Rough figures, taken from calculations and perturbed at random

With approximate HSE06, we obtain for the first-neighbour pair formed by the W-on-Hf substitution and Mg on the Hf sublattice in Hf0.5Zr0.5O2 in hafnia's polar orthorhombic form, with Hf and Zr in alternate (001) planes (remark: the host may rearrange around Mg_Hf–W_Hf(+2); the host may rearrange around Mg_Hf(0)) a stabilization energy of the pair in Mg_Hf(0) + W_Hf(+2) → Mg_Hf–W_Hf(+2) of 0.25 eV.

Calculations on N occupying one O site next to the N_O substitutional defect in alpha-quartz SiO2 (space group P3221) with approximate HSE06 yield a pair binding energy at total charge +1 of 2.14 eV.

Calculations on S on the N sublattice next to Si on the Ga sublattice in wurtzite GaN with approximate HSE06 yield a binding energy (positive if they attract) (S_N(+1) + Si_Ga(+1) → S_N–Si_Ga(+2)) of -0.42 eV.

Calculations on Ca on Hf's site next to interstitial Li in monoclinic HfO2 with approximate HSE06 yield a binding energy (attraction positive) for Ca_Hf(-2) + Li_i(+1) → Ca_Hf–Li_i(-1) of 0.92 eV.

With approximate HSE06, we obtain for the C_O-H_i pair in monoclinic Ga2O3 (remark: the host may rearrange around C_O(+2)) a binding energy of the complex formed via C_O(+2) + H_i(+1) → C_O–H_i(+3) of -0.05 eV.

Calculations on Al on Si's site next to vanadium (V, which isn't a vacancy) on Si's site in 4H-SiC (space group P63mc) with approximate hybrid DFT (HSE06) yield a binding energy E_b (> 0 is attractive) for (Al_Si–vanadium_Si) (q = 0) formed from Al_Si (q = -1) + vanadium_Si (q = +1) of 0.47 eV.